{"compound": "NdZn (111)/Dy2O3 (110) stack", "method": "ML-r²SCAN+rVV10 with HSE06 band edges", "remark": "this method failed a lab check; 4f levels left out", "n-type SBH [eV]": 1.0}
{"compound": "Mo5Si3 (110)/GeAsSe (001) stack", "method": "ML-r²SCAN+rVV10 with HSE06 band edges", "remark": "this method failed a lab check", "n-type SBH [eV]": 1.2}